Machine-learning estimates, not calculations

## KMgH3(110) on top of CaF2(111)
ML-r²SCAN+rVV10 results
work of interfacial separation: 0.53 J/m^2